Output of a DFT surrogate for possibly hypothetical materials:

tetragonal Cu3Pt5P3 [I41md]; ML-PBEsol; modulus of rigidity (G): 48.1 GPa
Sr3CaS4 [C2/c], at 300 K; ML-r2SCAN+rVV10; phonon thermal conductivity of the isotopically pure crystal: 8.2 W m-1 K-1
orthorhombic MgAl4Pd4Au [Pbcm]; ML-r2SCAN+rVV10; E_form: -0.76 eV per atom
Sr2AcMn3O8 [P4/mmm]; ML-r2SCAN+U; B_0: 147 GPa